{"formula": "FeZr4(PO4)6", "sg": "P-1", "xc": "ML-r2SCAN+U", "remark": "without LO-TO splitting", "highest zone-center phonon [cm⁻¹]": 1248}
{"formula": "AlP(110) contacted by Y", "xc": "ML-r2SCAN", "interface energy [J/m²]": -2.06}